Neural-network predictions for possibly hypothetical materials (not calculations).

crystalline Ti3ScN4 gate electrode on a-Al2O3 by ML-DFT (r2SCAN) (remark: a learned potential made the glass) -> unrelaxed W_ad 1.25 J/m^2
bilayer InTlS3 by ML-r2SCAN+rVV10 (remark: this method failed a lab check) -> work of adhesion 0.328 J/m^2
(001)-oriented MnLiKSe2 surface in I-4m2, No. 119 by ML-r2SCAN+rVV10 -> VBM depth below vacuum 2.75 eV
VFeSb (110)/cubic CdS (110) junction by ML-r2SCAN+rVV10 with HSE06 band edges -> valence band offset ΔE_v (positive if lower in CdS) 1.69 eV
amorphous aluminum tantalum silicon oxide (Ta/(Al+Ta+Si) = 0.24, Si/(Al+Ta+Si) = 0.15) by ML-DFT (r2SCAN) (remark: a learned potential made the glass) -> DC dielectric constant 9.4
P6/mmm YSi2(10-11) on Pn-3m Cu2O(110) by ML-r2SCAN+rVV10 (remark: this method failed a lab check) -> interfacial work of separation 1.97 J/m^2
(10-10)-oriented Al3InTe6 surface in P31, No. 144 by ML-DFT (r2SCAN) -> VBM depth below vacuum 5.49 eV
amorphous Fe-Pd-C-O (30 at.% Pd, 8 at.% C and 4 at.% O, balance Fe) by ML-DFT (r2SCAN) (remark: a learned potential made the glass) -> ρ 8.61 g/cm³